Within ML-r2SCAN+rVV10, a Td-WTe2 contact to ML ZrNCl is found to have a work of separation without relaxation of 0.22 J/m^2.
a Bi(01-12) contact to ML h-BN was studied in ML-r2SCAN+rVV10, where its work of separation without relaxation equals 0.27 J/m^2.
Within ML-r2SCAN+rVV10, an AuIn2(111) contact to ML GaTe is found to have a work of separation without relaxation of 0.33 J/m^2.
a VTe2 contact to ML WS2 was studied in ML-r2SCAN+rVV10, where its work of separation without relaxation equals 0.29 J/m^2.
a Mg(0001) contact to ML MoSSe (S side down) was studied in ML-r2SCAN+rVV10, where its work of separation without relaxation equals 0.70 J/m^2.
Within ML-r2SCAN+rVV10, monolayer GaSe on ZrN(100) is found to have a work of separation without relaxation of 1.21 J/m^2.
Within ML-r2SCAN+rVV10, a Cu(110) contact to ML ZrSe2 is found to have a work of separation without relaxation of 1.13 J/m^2.
monolayer phosphorene on Nb(110) was studied in ML-r2SCAN+rVV10, where its work of separation without relaxation equals 5.18 J/m^2.
Within ML-r2SCAN+rVV10, a 1T-TaS2 contact to ML SnS2 is found to have a work of separation without relaxation of 0.23 J/m^2.
a Nb(110) contact to ML PtS2 was studied in ML-r2SCAN+rVV10, where its work of separation without relaxation equals 5.05 J/m^2.
monolayer GaTe on Td-MoTe2 was studied in ML-r2SCAN+rVV10, where its work of separation without relaxation equals 0.22 J/m^2.
a Bi(0001) contact to ML WS2 was studied in ML-r2SCAN+rVV10, where its work of separation without relaxation equals 0.28 J/m^2.
Within ML-r2SCAN+rVV10, monolayer InSe on NiSi2(111) is found to have a work of separation without relaxation of 0.30 J/m^2.
Within ML-r2SCAN+rVV10, a Ca2N contact to ML ZrS3 is found to have a work of separation without relaxation of 3.15 J/m^2.
an Ir(111) contact to ML MoSSe (Se side down) was studied in ML-r2SCAN+rVV10, where its work of separation without relaxation equals 1.17 J/m^2.
Within ML-r2SCAN+rVV10, monolayer ZrSe2 on Ta(110) is found to have a work of separation without relaxation of 2.31 J/m^2.
Within ML-r2SCAN+rVV10, a Rh(100) contact to ML α-In2Se3 (tetrahedral In down) is found to have a work of separation without relaxation of 3.16 J/m^2.
Within ML-r2SCAN+rVV10, a Cd(10-10) contact to ML BiOBr is found to have a work of separation without relaxation of 0.28 J/m^2.
a Pd(110) contact to ML GaS was studied in ML-r2SCAN+rVV10, where its work of separation without relaxation equals 1.31 J/m^2.
a VS2 contact to ML BiOI was studied in ML-r2SCAN+rVV10, where its work of separation without relaxation equals 0.26 J/m^2.
a Rh(111) contact to ML Bi2Te3 was studied in ML-r2SCAN+rVV10, where its work of separation without relaxation equals 1.89 J/m^2.
Within ML-r2SCAN+rVV10, a Sb(0001) contact to ML WSi2N4 is found to have a work of separation without relaxation of 0.25 J/m^2.
an Ag(110) contact to ML WSSe (Se side down) was studied in ML-r2SCAN+rVV10, where its work of separation without relaxation equals 0.67 J/m^2.
Within ML-r2SCAN+rVV10, an Os(0001) contact to ML α-In2Se3 (octahedral In down) is found to have a work of separation without relaxation of 2.54 J/m^2.
Within ML-r2SCAN+rVV10, monolayer Bi2Te3 on Ag(100) is found to have a work of separation without relaxation of 0.82 J/m^2.
an IrTe2 contact to ML WSSe (Se side down) was studied in ML-r2SCAN+rVV10, where its work of separation without relaxation equals 0.31 J/m^2.
Within ML-r2SCAN+rVV10, monolayer MoS2 on Cu3Au(111) is found to have a work of separation without relaxation of 0.84 J/m^2.
a Cu(111) contact to ML ZrSe3 was studied in ML-r2SCAN+rVV10, where its work of separation without relaxation equals 1.52 J/m^2.
a Mg(10-10) contact to ML WS2 was studied in ML-r2SCAN+rVV10, where its work of separation without relaxation equals 0.50 J/m^2.
a VS2 contact to ML GaTe was studied in ML-r2SCAN+rVV10, where its work of separation without relaxation equals 0.27 J/m^2.
Within ML-r2SCAN+rVV10, an Ag(100) contact to ML WSSe (S side down) is found to have a work of separation without relaxation of 0.70 J/m^2.
monolayer GeS on ZrSiTe was studied in ML-r2SCAN+rVV10, where its work of separation without relaxation equals 0.29 J/m^2.